Calculated results with some random noise added

InGaAs2 (P-4m2), C_int carrying total charge +2, ordered zinc-blende by approximate r2SCAN => kinetic barrier to long-range diffusion (within the (0 0 1) plane) 0.94 eV
wurtzite GaN, Ti(i) [+2], unpaired electrons: 2 by approximate HSE06 (remark: If the spin changes on the way, to 0 unpaired electrons, the barrier in r2SCAN could be as low as 1.26 eV; If the spin changes on the way, to 0 unpaired electrons, the barrier in HSE06 could be as low as 1.52 eV) => migration barrier (within the (0 0 1) plane) 2.37 eV
zinc-blende ZnSe, interstitially diffusing In in the +1 charge state by approximate r2SCAN => activation energy for migration (in all three dimensions) 0.76 eV
Pt, Re substituting Pt and migrating via a Pt vacancy, fcc by approximate r2SCAN => migration barrier (in all three dimensions) 3.06 eV
In2O3 (Ia-3), Co on interstitial sites in charge state +2, bixbyite, unpaired electrons: 3 by approximate HSE06 => migration barrier (in all three dimensions) 0.67 eV
wurtzite AlN, +1 state of mobile interstitial Co, unpaired electrons: 2 by approximate r2SCAN => migration barrier (within the (0 0 1) plane) 1.17 eV
zinc-blende InP, interstitial Mg atom [+2] by approximate r2SCAN => long-range migration barrier (in all three dimensions) 0.98 eV
Cu2O (Pn-3m), Au on interstitial sites carrying total charge +1, cuprite by approximate r2SCAN (remark: The lowest form's or the saddle's largest moves, in the smaller cell and then in HSE06, add up to over 0.8 Å, so HSE06's value is less sure) => energy barrier for diffusion (excluding formation) (in all three dimensions) 0.67 eV
bcc Mo, vacancy-assisted Mg on Mo sites (with V_Mo) by approximate r2SCAN => kinetic barrier to long-range diffusion (in all three dimensions) 1.83 eV
BN, Al_i in the +3 charge state, zinc-blende by approximate r2SCAN => long-range migration barrier (in all three dimensions) 2.13 eV
BeO (P63mc), In_int [+3], wurtzite by approximate HSE06 (remark: In r2SCAN a form with the displaced host atom further from the guest, or the host further rearranged, lies up to 0.2 eV below the lowest compact form) => kinetic barrier to long-range diffusion (within the (0 0 1) plane) 2.62 eV
orthorhombic Si2N2O, interstitial Co, q = 0, unpaired electrons: 1 by approximate HSE06 => long-range migration barrier (along [0 0 1]) 0.98 eV
zinc-blende CdTe, Be_Cd + V_Cd complex, q = -2 by approximate r2SCAN (remark: The lowest form's or the saddle's largest moves, in the smaller cell and then in HSE06, add up to over 0.8 Å, so HSE06's value is less sure) => migration energy (in all three dimensions) 1.61 eV
bixbyite Sc2O3, mobile interstitial W carrying total charge +2, unpaired electrons: 2 by approximate HSE06 => diffusion barrier (in all three dimensions) 2.86 eV
ZrO2 (P21/c), interstitial W atoms [+6], monoclinic by approximate HSE06 (remark: r2SCAN's barrier changed by -0.81 eV from the smaller supercell to the larger, so it may not be converged in the cell's size; The r2SCAN search in 96 sites also met a path whose top is at only about 2.0 eV) => migration barrier (along [1 0 1]) 2.61 eV
WSe2 (P63/mmc), interstitial La diffusion, bulk 2H, charge +3 by approximate r2SCAN (remark: r2SCAN's barrier changed by -0.38 eV from the smaller supercell to the larger, so it may not be converged in the cell's size) => hopping barrier for long-range diffusion (within the (0 0 1) plane) 1.63 eV
zinc-blende ZnS, Cl_S–V_S pair, q = +3 by approximate HSE06 (remark: The guest and the vacancy have formal charges of one sign, so they may repel, and be kept together only by the definition) => migration barrier (in all three dimensions) 1.89 eV
α-Al2O3, Mg interstitial carrying total charge +2 by approximate r2SCAN => migration enthalpy (in all three dimensions) 2.28 eV
Si, Cu interstitial in the 0 charge state, diamond-cubic, unpaired electrons: 1 by approximate r2SCAN (remark: At the lowest form or the saddle a carrier is only weakly bound, and spreads over much of the supercell) => diffusion barrier (in all three dimensions) 0.03 eV
La2O3, -2 state of the C interstitial, hexagonal by approximate r2SCAN => rate-limiting migration barrier (within the (0 0 1) plane) 1.79 eV
MgO, S_i in the +2 charge state, rock-salt by approximate r2SCAN => kinetic barrier to long-range diffusion (within the (1 1 1) plane) 0.61 eV
Ge (Fd-3m), Mn migration by the interstitial mechanism, diamond-cubic, charge +1, unpaired electrons: 4 by approximate r2SCAN (remark: At the lowest form or the saddle a carrier is only weakly bound, and spreads over much of the supercell) => migration enthalpy (in all three dimensions) 0.45 eV
Ru (P63/mmc), interstitial H, hcp by approximate r2SCAN => activation energy for migration (along [0 0 1]) 0.25 eV
TaN, He interstitial, WC-type by approximate r2SCAN => rate-limiting migration barrier (along [0 0 1]) 1.16 eV
YOF (R-3m), gallium hopping via vacancies, rhombohedral, on Y's site, paired with a vacancy of Y, charge -3 by approximate r2SCAN => long-range migration barrier (within the (0 0 1) plane) 2.91 eV
C, Br in interstitial configuration, q = -1, diamond-cubic by approximate HSE06 (remark: r2SCAN's barrier changed by +0.36 eV from the smaller supercell to the larger, so it may not be converged in the cell's size) => migration enthalpy (in all three dimensions) 5.82 eV
GaP, Ge atom at an interstitial site carrying total charge 0, zinc-blende by approximate r2SCAN => migration barrier (in all three dimensions) 1.08 eV
Rh (Fm-3m), Ni on the Rh site paired with a Rh vacancy, fcc by approximate r2SCAN => migration barrier (in all three dimensions) 1.48 eV
Si3N4 (P63/m), Br interstitial carrying total charge -1, β-phase by approximate r2SCAN => migration barrier (along [0 0 1]) 0.01 eV
hafnon, HfSiO4, mobile interstitial Fe carrying total charge +3, unpaired electrons: 5 by approximate r2SCAN => kinetic barrier to long-range diffusion (along [0 0 1]) 0.5 eV
SiGe (F-43m), migration of interstitial beryllium, ordered zinc-blende, charge +2 by approximate HSE06 => migration barrier (in all three dimensions) 0.24 eV
WS2, Zn_i, q = +2, bulk 2H by approximate r2SCAN => migration energy (within the (0 0 1) plane) 0.44 eV